Q: What does ML-r2SCAN with HSE06 band edges give for a carbon atom occupying an oxygen lattice site in AgSO3F [P2_1] (remark: further charges may be stable)?
A: The transition level above valence band (0/-1) is 2.57 eV.

Task: estimate the ML-HSE result for a silver vacancy in AgIn2PSe2 [I-4m2] (remark: further charges may be stable).
Answer: transition level above valence band (0/-1) 0.05 eV

Q: What does ML-r2SCAN with HSE06 band edges give for a titanium antisite on the manganese site in Mn2TiO4 [P4_122] (remark: further charges may be stable)?
A: The transition level above valence band (0/-1) is 2.82 eV.

Task: estimate the ML-HSE result for an oxygen vacancy in CaAg3Nb11O30 [R3] (remark: further charges may be stable).
Answer: transition level above valence band (0/-1) 2.87 eV